Surrogate-model predictions

| Formula | Symmetry | Case | Method | Remark | Result |
|---|---|---|---|---|---|
| monoclinic Ga2O3 | - | one K atom in an interstitial position immediately neighbouring F occupying one O site | surrogate HSE06 | - | binding energy for F_O(+1) + K_i(+1) → F_O–K_i(+2) -0.36 eV |
| cubic diamond (carbon) | - | Mg at a substitutional site adjacent to vanadium at an interstitial site | surrogate DFT-HSE06 | - | binding energy (positive if they attract) (between neutral defects) 6.53 eV |
| 4H-SiC | - | first-neighbour pair formed by substitutional Cl on the C site and Sn on the C sublattice | estimated HSE06 | - | binding energy (positive if they attract) (between neutral defects) 0.17 eV |
| quartz-type GeO2 | - | Si on the O sublattice and substitutional Zr on the Ge site side by side | ML-predicted HSE06 | - | complex binding energy for total charge 0 0.15 eV |
| zinc-blende BAs | - | C_As substitution paired with Cd at a B site | ML-estimated HSE06 | shallow levels aren't counted | transition level below conduction band (-1/-2) 0.64 eV |
| bixbyite Y2O3 | - | substitutional B on the Y sublattice paired with substitutional C on the O sublattice | surrogate HSE06 | - | binding energy (positive if they attract) (B_Y(0) + C_O(+6) → B_Y–C_O(+6)) 2.78 eV |
| SiGe, ordered as zinc blende (the real alloy is random) | - | 1NN complex of the As-on-Ge substitution with substitutional As on the Ge site | ML-HSE06 | - | equilibrium binding energy at the valence band's top -0.29 eV |
| bixbyite In2O3 | - | F on O's site next to interstitial C | estimated HSE06 | - | binding energy for E_F pinned at the host's own trapped hole's level -1.37 eV |
| Hf0.5Zr0.5O2 in hafnia's polar orthorhombic form, with Hf and Zr in alternate (001) planes | - | nearest-neighbour pair of Be at a site normally held by Hf and one Ag atom in place of a host Zr atom | ML-estimated HSE06 | shallow levels aren't counted | ε(0/-1) − E_V 0.97 eV |
| wurtzite GaN | - | substitutional Sr on the Ga site adjacent to substitutional Zn on the Ga site | estimated HSE06 | shallow levels aren't counted | (+1/0) level measured from the valence band maximum 0.3 eV |
| monoclinic HfO2 | P21/c | interstitial Co next to interstitial F | ML-estimated HSE06 | shallow levels aren't counted | +1/0 level relative to the VBM 3.04 eV |
| LaAlO3 | R-3c | interstitial Sn atom, q = 0, rhombohedral | estimated r2SCAN | - | diffusion barrier 1.02 eV |
| diamond cubic silicon | - | defect pair of Li in an interstitial position and vanadium in an interstitial position | estimated HSE06 | - | binding energy (positive if they attract) (Li_i(+1) + vanadium_i(+1) → Li_i–vanadium_i(+2)) -0.05 eV |
| SiO2 | P3221 | interstitial Sb diffusion, α-quartz, charge +1 | ML-estimated HSE06 | - | migration barrier 0.59 eV |
| Si2N2O | Cmc21 | C_int, q = -2, orthorhombic | ML-estimated HSE06 | - | migration barrier 2.14 eV |
| monoclinic ZrO2 | - | nearest-neighbour configuration of a single In atom replacing Zr and Ge substituting for Zr | surrogate HSE06 | shallow levels aren't counted | position of the 0/-1 level above the VBM 0.86 eV |
| h-BN | P63/mmc | nearest-neighbor pair of an O atom at an interstitial site and a Fe interstitial | surrogate HSE06 | shallow levels aren't counted | transition level for +2/+1 relative to the VBM 0.25 eV |
| zinc-blende ZnSe | - | first-neighbour pair formed by one Co atom in an interstitial position and La at a site normally held by Zn | ML-predicted HSE06 | shallow levels aren't counted | +2/+1 thermodynamic level below the CBM 0.43 eV |
| anatase TiO2 | - | Ag on Ti's site next to a vacancy of Ti | ML-predicted HSE06 | shallow levels aren't counted | transition level above valence band (0/-1) 1.16 eV |
| diamond-cubic Ge | Fd-3m | complex of Sb substituting for Ge and a Li atom at an interstitial site | ML-HSE06 | - | binding energy for Sb_Ge(+1) + Li_i(+1) → Sb_Ge–Li_i(+2) -0.3 eV |
| α-Al2O3 | R-3c | Mo on the Al site paired with substitutional Sr on the Al sublattice | ML-predicted HSE06 | shallow levels aren't counted | ε(-2/-3) above the valence band maximum 7.94 eV |
| wurtzite AlN | - | one Co atom in an interstitial position with the Y_Al substitutional defect as its nearest neighbour | surrogate HSE06 | - | energy gain upon Y_Al(0) + Co_i(+1) → Y_Al–Co_i(+1) 0.26 eV |
| Y3Al5O12 | Ia-3d | interstitial Sb diffusion, garnet, charge -1 | ML-predicted r2SCAN | - | migration barrier 0.71 eV |
| zircon (ZrSiO4) | - | vacant Zr site directly beside the Nb-on-Si substitution | ML-estimated HSE06 | shallow levels aren't counted | energy of the -1/-3 transition above the valence band top 1.83 eV |
| indium gallium zinc oxide | No. 10 | pair made of interstitial vanadium and an O vacancy defect, an ordered alloy | surrogate HSE | - | pairing energy (($\mathrm{Vac_{O}}$-$\mathrm{vanadium_{i}}$)$^{3+}$ from $\mathrm{Vac_{O}}^{2+}$ + $\mathrm{vanadium_{i}}^{1+}$, positive means attraction) 0.18 eV |
| rock-salt MgO | - | first-neighbour pair formed by the Y-on-Mg substitution and an extra Cl atom between lattice sites | surrogate HSE06 | shallow levels aren't counted | transition level above valence band (+2/+1) 2.63 eV |
| ZnTe | - | vacancy-assisted Ta on Zn sites (with V_Zn) in charge state -2, zinc-blende | ML-estimated HSE06 | - | migration barrier 1.57 eV |
| rutile SnO2 | - | empty Sn lattice site next to Mg on the Sn sublattice | estimated HSE06 | shallow levels aren't counted | CBM-referenced depth of ε(-1/-2) 1.05 eV |
| β-Si3N4 | - | Hf on Si's site next to a vacancy of Si | ML-HSE06 | - | binding energy (positive if they attract) (Fermi level at the conduction band's bottom) -0.36 eV |
| YF3 | - | diffusing Co interstitials [0], orthorhombic | ML-r2SCAN | - | long-range migration barrier 0.77 eV |
| hafnon, HfSiO4 | - | Ag_Hf-In_Hf pair | surrogate HSE06 | shallow levels aren't counted | E_C − ε(+1/0) 7.09 eV |
| bulk 2H-MoS2 | - | first-neighbour pair formed by Nb substituting for Mo and As occupying one S site | estimated HSE06 | - | reaction energy gain for As_S(0) + Nb_Mo(-1) + h⁺ → As_S–Nb_Mo(0) 0.29 eV |